Approximate values: calculated results with some random noise added.

Property: metastable transition level above valence band (+2/+1); system: the silicon-vacancy pair (Si_Sb–V_Sb) in zinc-blende GaSb (F-43m) (remark: Si_Sb–v_Sb can rearrange into a lower defect); approximate HSE06 value: 0.3 eV.
[approximate HSE06] The transition level below conduction band (+1/0) for aluminum replacing tin (Al_Sn) in rutile SnO2 (P42/mnm) is about 2.8 eV.
The approximate r2SCAN activation energy of diffusion for diffusion of the Zr_Ti-V_Ti complex in hcp Ti is about 3.29 eV.
Within approximate r2SCAN, the free energy of segregation to grain boundaries for gold containing dissolved carbon at 500 kelvin comes to about -0.28 eV.
Approximate r2SCAN upper bound on the migration barrier (in all three dimensions) for interstitial arsenic diffusion in ordered ferroelectric Hf0.5Zr0.5O2 (q=+5): 4.17 eV.
